compound, space group, functional, interband ε2 (2 eV)
BiBa2UN, P4/mmm, ML-r2SCAN meta-GGA, 7
Y5Li2Te2Se9, P-42m, ML-r2SCAN+rVV10, 1.1